Machine-learning estimates, not calculations

| crystal | space group | system | theory | remark | result |
|---|---|---|---|---|---|
| zinc-blende GaP | F-43m | Lu on Ga's site next to O on P's site | ML-estimated HSE06 | - | binding energy (Fermi level at the valence band's top) 0.88 eV |
| wurtzite BeO | P63mc | first-neighbour pair formed by Cl at an interstitial site and Si occupying one Be site | estimated HSE06 | - | binding energy for E_F pinned at the valence band's top -2.01 eV |
| hexagonal La2O3 | - | Te at an O site next to an extra, interstitial F atom | ML-HSE06 | - | pair binding energy for a Fermi level at the conduction band's bottom 0.53 eV |
| β-Ga2O3 | - | interstitial O atom with Ga at an interstitial site as its nearest neighbour | ML-predicted HSE06 | shallow levels aren't counted | (+3/+1) level measured from the valence band maximum 1.72 eV |
| C | - | Co_C-V_C pair with charge +2, diamond-cubic | ML-predicted r2SCAN | - | migration energy 7.11 eV |
| monoclinic HfO2 | - | In atom occupying a Hf site next to interstitial Co | surrogate HSE06 | - | binding energy for In_Hf(-1) + Co_i(0) → In_Hf–Co_i(-1) 0.29 eV |
| germanium | - | one P atom in place of a host Ge atom and a single Br atom replacing Ge on neighbouring sites | estimated HSE06 | - | binding energy for all-neutral constituents 1.02 eV |
| w-AlN | - | first-neighbour pair formed by In at a site normally held by Al and P occupying one N site | ML-predicted HSE06 | - | binding energy (positive if they attract) (between neutral defects) -0.05 eV |
| α-Al2O3 | - | Ag substituting for Al immediately neighbouring S substituting for O | ML-HSE06 | shallow levels aren't counted | 0/-1 level, VBM-referenced 2.55 eV |
| wurtzite GaN | - | complex of a Cr_i interstitial and an extra, interstitial Na atom | estimated HSE06 | - | binding energy (positive if they attract) (Cr_i(+2) + Na_i(+1) → Cr_i–Na_i(+3)) -0.65 eV |
| 4H-SiC | - | Sc replacing a Si atom paired with a N interstitial | estimated HSE06 | shallow levels aren't counted | charge transition level (0/-1) below the conduction band minimum 1.56 eV |
| diamond cubic Si | Fd-3m | Au-on-Si substitution with Sn occupying one Si site as its nearest neighbour | ML-estimated HSE06 | shallow levels aren't counted | transition level above valence band (+1/0) 0.26 eV |
| HfSiO4 | I41/amd | complex of C on the Si site and a H atom at an interstitial site | surrogate HSE06 | - | neutral complex dissociation energy 1.92 eV |
| zinc-blende ZnSe | - | Mn_Zn-O_Se pair | ML-predicted HSE06 | - | neutral-state association energy 0.26 eV |
| sinoite (Si2N2O) | - | nearest-neighbor pair of an oxygen vacancy and substitutional scandium on the silicon sublattice | ML-predicted HSE06 | - | charge-conserving binding energy for Sc_Si(-1) + v_O(0) → Sc_Si–v_O(-1) 0.76 eV |
| α-quartz SiO2 | P3221 | V_O-Be_i pair | ML-HSE06 | - | binding energy of the pair in charge state +4 -2.5 eV |
| Hf0.5Zr0.5O2 in hafnia's polar orthorhombic form, with Hf and Zr in alternate (001) planes | - | nearest-neighbor pair of an extra, interstitial O atom and a Li interstitial | ML-HSE06 | shallow levels aren't counted | thermodynamic -1/-3 level above the valence band 5.41 eV |
| crystalline InGaZnO4, with Ga and Zn ordered in rows | - | N on O's site next to Sc on In's site | ML-predicted HSE06 | - | association energy for N_O(+4) + Sc_In(0) → N_O–Sc_In(+4) -0.05 eV |
| zinc-blende GaAs | F-43m | Cu_Ga-K_Ga complex | surrogate HSE06 | shallow levels aren't counted | transition level for -3/-4 relative to the VBM 1.32 eV |
| monoclinic ZrO2 | - | Pt_int in the +1 charge state | estimated r2SCAN | - | migration barrier 2.83 eV |
| zinc-blende SiGe | - | complex of aluminum in place of one germanium atom and gallium in place of one silicon atom, an ordered alloy | ML-predicted HSE06 | - | binding energy at E_F = the conduction band's bottom -0.58 eV |
| ZnO | P63mc | Br on the O site paired with a O vacancy carrying total charge +1, wurtzite | estimated HSE06 | - | rate-limiting migration barrier 2.87 eV |
| bixbyite Sc2O3 | - | complex of a C_O substitution and Hf in place of one Sc atom | ML-estimated HSE06 | - | binding energy of the +7 complex -1.74 eV |